Estimates for ideal, clean interfaces

{"formula": "orthorhombic GeS (100)/cubic CdSe (110) interface", "xc": "ML-r2SCAN+rVV10", "work of separation [J/m²]": 0.31}
{"formula": "orthorhombic PtGe (001)/monoclinic Ni3Sn4 (100) interface", "xc": "ML-r2SCAN+rVV10", "work of separation [J/m²]": 2.5}
{"formula": "La (001)/olivine-type BeAl2O4 (100) interface", "xc": "ML-r2SCAN+rVV10", "remark": "this method failed a lab check: a work of adhesion's change between two substrates", "work of separation [J/m²]": 2.06}
{"formula": "hexagonal Co (0001)/cubic CsH (110) interface", "xc": "ML-r2SCAN+rVV10", "remark": "this method failed a lab check: work of separation", "work of separation [J/m²]": 1.13}
{"formula": "Pnma IrGe(101) on Fm-3m Ag(110)", "xc": "ML-r2SCAN+rVV10", "work of separation [J/m²]": 2.19}
{"formula": "orthorhombic Bi2TeO6 (110)/tetragonal TlInTe2 (110) interface", "xc": "ML-r2SCAN+rVV10", "work of separation [J/m²]": 0.83}
{"formula": "sodalite-type Ca4Al6O13 (100)/cubic ZnSe2 (100) interface", "xc": "ML-r2SCAN+rVV10", "work of separation [J/m²]": 0.71}
{"formula": "δ-Ni2Si (101)/orthorhombic Nb5B6 (010) interface", "xc": "ML-r2SCAN+rVV10", "work of separation [J/m²]": 4.67}
{"formula": "Fm-3m ThN(100) on P21/c TaON(100)", "xc": "ML-r2SCAN+rVV10", "remark": "this method failed a lab check: work of separation", "work of separation [J/m²]": 2.97}
{"formula": "tetragonal ZnSnAs2 (110)/tetragonal AgInS2 (110) interface", "xc": "ML-r2SCAN+rVV10", "work of separation [J/m²]": 1.32}
{"formula": "orthorhombic TiSi (110)/orthorhombic K2Se3 (010) interface", "xc": "ML-r2SCAN+rVV10", "remark": "this method failed a lab check: work of separation", "work of separation [J/m²]": 2}
{"formula": "cubic DyH2 (111)/CrB-type TaB (010) interface", "xc": "ML-r2SCAN+rVV10", "work of separation [J/m²]": 3.15}
{"formula": "half-Heusler YPtSb (100)/tetragonal CaHI (001) interface", "xc": "ML-r2SCAN+rVV10", "work of separation [J/m²]": 0.4}
{"formula": "Fm-3m LaBi(100) on P63/mmc Ti2InN(10-10)", "xc": "ML-r2SCAN+rVV10", "work of separation [J/m²]": 1.06}
{"formula": "D03 Fe3Si (111)/orthorhombic Ta5B6 (010) interface", "xc": "ML-r2SCAN+rVV10", "work of separation [J/m²]": 4.86}
{"formula": "chalcopyrite CuBS2 (101)/cubic Lu2O3 (110) interface", "xc": "ML-r2SCAN+rVV10", "work of separation [J/m²]": 1.32}
{"formula": "hexagonal Ta2GaC (0001)/tetragonal Sn (100) interface", "xc": "ML-r2SCAN+rVV10", "work of separation [J/m²]": 3.22}
{"formula": "A15 Nb3Au (100)/hexagonal LiO (0001) interface", "xc": "ML-r2SCAN+rVV10", "remark": "this method failed a lab check: work of separation", "work of separation [J/m²]": 7.11}
{"formula": "cubic ScNiSb (100)/rock-salt MgO (100) interface", "xc": "ML-r2SCAN+rVV10", "work of separation [J/m²]": 0.89}
{"formula": "cubic LaZn (110)/trigonal TiSe2 (0001) interface", "xc": "ML-r2SCAN+rVV10", "work of separation [J/m²]": 1.73}
{"formula": "bcc Mo (100)/tetragonal CuGaS2 (110) interface", "xc": "ML-r2SCAN+rVV10", "remark": "this method failed a lab check: work of separation", "work of separation [J/m²]": 2.84}
{"formula": "cubic YB6 (111)/cubic ScAl3 (100) interface", "xc": "ML-r2SCAN+rVV10", "work of separation [J/m²]": 2.09}
{"formula": "Sr (001)/V-terminated cubic perovskite-type SrVO3 (001) interface", "xc": "ML-r2SCAN+rVV10", "remark": "this method has passed no lab check, and failed one on pairs that react", "work of separation [J/m²]": 2.47}
{"formula": "Cd(0001) on Al2O3(11−20) (corundum structure)", "xc": "ML-r2SCAN+rVV10", "remark": "this method failed a lab check: a work of adhesion's change between two substrates", "work of separation [J/m²]": 0.52}
{"formula": "C15 YRh2 (111)/L12 ScRh3 (100) interface", "xc": "ML-r2SCAN+rVV10", "work of separation [J/m²]": 4.15}
{"formula": "hexagonal TaS2 (0001)/monoclinic Zn2V2O7 (110) interface", "xc": "ML-r2SCAN+rVV10", "remark": "this method failed a lab check: work of separation", "work of separation [J/m²]": 0.27}
{"formula": "hexagonal Nb3S4 (11-20)/tetragonal CuAu (110) interface", "xc": "ML-r2SCAN+rVV10", "work of separation [J/m²]": 1.27}
{"formula": "orthorhombic Ru2Si (010)/antiperovskite Sr3BiN (110) interface", "xc": "ML-r2SCAN+rVV10", "remark": "this method failed a lab check: work of separation", "work of separation [J/m²]": 1.23}
{"formula": "α-Pa (110)/MoSi2-type OsAl2 (001) interface", "xc": "ML-r2SCAN+rVV10", "remark": "this method failed a lab check: work of separation", "work of separation [J/m²]": 3.21}
{"formula": "Ti (0001)/TiAl-terminated antiperovskite-type Ti3AlC (001) interface", "xc": "ML-r2SCAN+rVV10", "remark": "this method has passed no lab check, and failed one on pairs that react", "work of separation [J/m²]": 3.58}
{"formula": "cubic V3Sb (110)/tetragonal ZnF2 (110) interface", "xc": "ML-r2SCAN+rVV10", "remark": "this method failed a lab check: work of separation", "work of separation [J/m²]": 2.23}
{"formula": "cubic Ar (111)/orthorhombic Bi2O2S (110) interface", "xc": "ML-r2SCAN+rVV10", "work of separation [J/m²]": 0.16}